Estimated by a model fitted to DFT

Crystal; Symmetry; Case; Theory; Result
polar orthorhombic HfO2; Pca21; Li_Hf-F_i complex; surrogate HSE06; neutral-state association energy 1.77 eV
zinc-blende GaAs; -; complex of O on the As sublattice and the Se-on-As substitution at nearest-neighbour separation; ML-predicted HSE06; binding energy associated with O_As(+1) + Se_As(+1) → O_As–Se_As(+2) -0.15 eV